Values estimated by a neural network for real and hypothetical materials (not simulated directly)

| Formula | Symmetry | Case | Theory | Remark | Result |
|---|---|---|---|---|---|
| a-Ga13Ge37Te50 | - | - | ML-r2SCAN+D3 | a learned potential made the glass | E_form -0.03 eV per atom |
| LuZnSn(21-30) | P63/mmc | - | ML-r2SCAN | - | E_surf 1.15 J/m2 |
| In4AsP3(010) | Pmn21 | - | ML-r2SCAN+rVV10 | - | E_vac − E_VBM 5.27 eV |
| BaZnS2 | Pnma | - | ML-HSE06 | - | high-frequency dielectric constant 5.04 |
| LaScO3/LaAl0.75Sc0.25O3 on K0.5Na0.5NbO3(001) | - | - | an ML model of a dielectric-dependent hybrid + spin-orbit coupling | this method failed a lab check | conduction band offset ΔE_c (positive if lower in LaScO3) -0.25 eV |
| monolayer HfS2 on Cd(0001) | - | - | ML-r2SCAN+rVV10 with HSE06 band edges | this method failed a lab check | n-type Schottky barrier height 0.23 eV |
| RbPt2S3 | R-3m | S-site F | ML-HSE06 | further charges may be stable | (0/+) donor level above the valence band 0.97 eV |
| In0.8Nb0.2O1.7 on a SiGe substrate | - | - | ML-r2SCAN with hybrid band edges | a learned potential made the glass; this method failed a lab check | conduction band offset ΔE_c (positive if lower in SiGe) -0.62 eV |